Estimates, from a fitted model

# ML-estimated transverse sound speed [km/s]; ML-estimated Debye temperature [K]; ML-estimated bulk modulus [GPa]
SrMg2P2 = 3.83, 424, 55
P-31m SrRu0.4Ir1.6O6 = 2.26, 298, 98
CaAl2P0.15Sn1.85 = 2.55, 280, 52
Zr0.8Ti0.2 = 2.35, 267, 89
ZnBi2O4 = 1.87, 243, 57
Ba0.92Ni4Sb5.04Ge6.96 = 2.61, 309, 93
MgB1.94C0.06 = 7.0, 1045, 145
Na4Zn7Sb7 = 1.59, 193, 35.4
La3Ga2SbO6 = 2.75, 335, 99
Mo0.4Pd3Rh0.6 = 2.51, 329, 210
F-43m CdTiN2Sb2 = 2.30, 251, 76
Cr2MgGa = 3.03, 380, 93
Rb6In6HgSe13 = 1.53, 155, 21.2
Mg2IrO4 = 3.19, 477, 161
LuNi0.99Co0.01Sb = 2.57, 316, 107
V2AlAs = 3.71, 463, 132
Cr5Ge2 = 3.35, 498, 125
MgTiCo2As2 = 3.16, 362, 119
AgBeInTe3 = 1.79, 190, 44.1
Fmmm Ba0.66K0.34Fe2As2 = 2.45, 281, 61
CaNa4TeO6 = 3.41, 467, 76
ZrIrNb = 2.68, 320, 205
BaCo0.06Fe1.94As2 = 2.48, 296, 69
Gd3Mn3Al5P2O20 = 3.32, 479, 118
Sr0.95Pb0.05SiO3 = 3.43, 476, 92
TiCoAs = 3.58, 482, 170
Ta3InC2 = 3.12, 396, 226
Ni4Sb10.19Sn1.81 = 2.31, 236, 83